Estimates for ideal, clean interfaces

- ScPO4 (100)–Ta (110) interface: ML-r2SCAN+rVV10 (remark: this method failed a lab check: a work of adhesion's change between two substrates) ideal work of separation (W_sep) 1.17 J/m2